Values estimated by a neural network for known or invented materials:

When Rb2NaLuSb2 [Ibam] is calculated with ML-r2SCAN+rVV10 shifted to the HSE06 gap, the estimated energy difference ΔE (absorption onset minus band gap) is 0.423 eV.